| Crystal | Symmetry | Theory | Bulk modulus [GPa] |
|---|---|---|---|
| monoclinic NaCa2Zn14Pd4 | P2 | ML-r²SCAN | 83 |
| tetragonal Hf7As6 | I41/amd | ML-r²SCAN | 132 |